Surrogate-model predictions for possibly hypothetical materials:

At the ML-r²SCAN+rVV10 with HSE06 band edges level, O on S's site in Zn4SeS6 [P21] (in the growth that favours it most) (remark: further charges may be stable) shows a ΔHf (EF = E_VBM + Eg/2) of 0.77 eV.
At the ML-r²SCAN with HSE06 band edges level, Zr on Y's site in YPO4 [I41/amd] (in the growth that favours it most) (remark: further charges may be stable) shows a ΔHf (EF = E_VBM + Eg/2) of 0.30 eV.
According to ML-r²SCAN with HSE06 band edges, Ir incorporated on the Li sublattice (Ir_Li) in LiSiB [F-43m, No. 216] (growth conditions giving the lowest defect formation energy) (remark: further charges may be stable) has a ΔHf (EF = E_VBM + Eg/2) of 3.12 eV.
At the ML-r²SCAN+rVV10 with HSE06 band edges level, interstitial Cl (Cl_i) in Cu2CdGeTe4 [I-42m, No. 121] (growth conditions giving the lowest defect formation energy) (remark: further charges may be stable) shows a ΔHf (EF = E_VBM + Eg/2) of 2.25 eV.
At the ML-r²SCAN with HSE06 band edges level, O on S's site in Mg5Se4S [Immm] (in the growth that favours it most) (remark: further charges may be stable) shows a ΔHf (EF = E_VBM + Eg/2) of 1.28 eV.
At the ML-r²SCAN with HSE06 band edges level, O on As's site in Be2GeSiAs4 [I-4] (in the growth that favours it most) (remark: further charges may be stable) shows a ΔHf (EF = E_VBM + Eg/2) of 3.57 eV.
At the ML-r²SCAN with HSE06 band edges level, the O self-interstitial (O_i) in RbK2ScO3 [P1, No. 1] (growth conditions giving the lowest defect formation energy) (remark: further charges may be stable) shows a ΔHf (EF = E_VBM + Eg/2) of 0.88 eV.
According to ML-r²SCAN with HSE06 band edges, Li incorporated on the Cd sublattice (Li_Cd) in CdBeSe2 [Pna21, No. 33] (growth conditions giving the lowest defect formation energy) (remark: further charges may be stable) has a ΔHf (EF = E_VBM + Eg/2) of -0.20 eV.
According to ML-r²SCAN with HSE06 band edges, interstitial H in MgNi3O4 [Pmn21] (in the growth that favours it most) (remark: further charges may be stable) has a ΔHf (EF = E_VBM + Eg/2) of 1.63 eV.
According to an ML model of the study of a defect (r²SCAN, against HSE06's band edges), interstitial H (H_i) in ordered Mg0.5Zn0.5Te0.6Se0.4 [P-4m2, No. 115] (remark: further charges may be stable) has a defect formation energy (DFE) with EF at the center of the band gap, under defect-favoring growth conditions of 1.68 eV.
According to an ML model of the study of a defect (r²SCAN+rVV10, against HSE06's band edges, with one trapped carrier's self-interaction removed), S on Cl's site in Ca4AsCl5 [C2/m] (remark: further charges may be stable) has a defect formation energy (DFE) with EF at the center of the band gap, under defect-favoring growth conditions of 0.37 eV.
At the ML-r²SCAN+rVV10 with HSE06 band edges level, Zr on Er's site in CsErCdTe3 [Cmcm] (in the growth that favours it most) (remark: further charges may be stable) shows a ΔHf (EF = E_VBM + Eg/2) of 0.48 eV.
At the ML-r²SCAN with HSE06 band edges level, N on O's site in Zn7Al22O40 [C2] (in the growth that favours it most) (remark: further charges may be stable) shows a ΔHf (EF = E_VBM + Eg/2) of 2.06 eV.
At the ML-r²SCAN with HSE06 band edges level, F incorporated on the O sublattice (F_O) in GdB3O6 (gadolinium metaborate) [Ibam, No. 72] (growth conditions giving the lowest defect formation energy) (remark: further charges may be stable) shows a ΔHf (EF = E_VBM + Eg/2) of 1.01 eV.
According to ML-r²SCAN with HSE06 band edges, Zr incorporated on the La sublattice (Zr_La) in SrLa2O4 [Pnma, No. 62] (growth conditions giving the lowest defect formation energy) (remark: further charges may be stable) has a ΔHf (EF = E_VBM + Eg/2) of -0.80 eV.
According to ML-r²SCAN with HSE06 band edges, Ge on As's site in KCu4AsS4 [P21] (in the growth that favours it most) (remark: further charges may be stable) has a ΔHf (EF = E_VBM + Eg/2) of 0.59 eV.